Approximate values from a learned model for real and hypothetical materials:

InFeO$_{3}$(10-11) surface in R-3
functional: ML-r2SCAN
filled surface states above valence top: 0.454 eV

magnesium iodate(111) surface in P2$_{1}$
functional: ML-r2SCAN
filled surface states above valence top: 0.424 eV

KAcW$_{2}$O$_{8}$(110) surface in C2
functional: ML-r2SCAN
filled surface states above valence top: 0.262 eV

PbScO(AsO$_{4}$) in Ama2, (010) slab
functional: ML-r2SCAN
filled surface states above valence top: 0.262 eV

ordered Sc$_{0.5}$Ga$_{0.5}$N(001) surface in P2/m
functional: ML-r2SCAN
filled surface states above valence top: 0.171 eV

iron(III) niobate(010) surface in C2/m
functional: ML-r²SCAN+U
filled surface states above valence top: 0.191 eV

Ba$_{16}$CaPb$_{3}$O$_{20}$(110) surface in I4/m
functional: ML-r2SCAN
filled surface states above valence top: 0.174 eV

K$_{2}$ZnV$_{2}$O$_{7}$(001) surface in C2/c
functional: ML-r²SCAN+U
filled surface states above valence top: 0.236 eV

niobium oxyphosphate(100) surface in P2$_{1}$/c
functional: ML-r2SCAN
filled surface states above valence top: 0.432 eV

Ni$_{4}$BeO$_{5}$(201) surface in C2/m
functional: ML-r2SCAN
filled surface states above valence top: 0.195 eV

RbUVO$_{6}$(021) surface in P2$_{1}$/c
functional: ML-r2SCAN
filled surface states above valence top: 0.67 eV

Ca2HgWO6 in Fm-3m, (110) surface
functional: ML-r2SCAN
filled surface states above valence top: 0.276 eV

BiRuNbO$_{6}$(10-12) surface in P-31c
functional: ML-r2SCAN
filled surface states above valence top: 0.153 eV

Ra$_{6}$Bi$_{2}$AsP(001) surface in P2$_{1}$/c
functional: ML-r²SCAN+rVV10
filled surface states above valence top: 0.176 eV

Na$_{2}$AgCr$_{2}$O$_{8}$(110) surface in P-1
functional: ML-r²SCAN+U
filled surface states above valence top: 0.170 eV

Pd$_{2}$B$_{2}$SeTe$_{3}$(30-1) surface in C2
functional: ML-r2SCAN
filled surface states above valence top: 0.174 eV